Properties predicted by machine learning for materials that may not exist:

compound & space group & functional & remark & result \\
\hline
glassy SiBO$_{x}$N$_{y}$ (Si:B = 76:24, O:N = 62:38) & - & ML-r²SCAN+rVV10 & a learned potential made the glass & average coordination number of the cations 3.72 \\
Mn4Al9V4O23 & P1 & ML-r²SCAN+U & - & ferromagnetic stabilization energy relative to the lowest competing magnetic order -71 meV per magnetic atom \\